Machine-learning estimates, not calculations

Crystal	Method	Remark	Work of separation W$_{sep}$ [J/m²]
tetragonal CuAu(110) on top of orthorhombic SrZnO$_{2}$(101)	ML-predicted r2SCAN+rVV10	this method failed a lab check: work of separation	1.22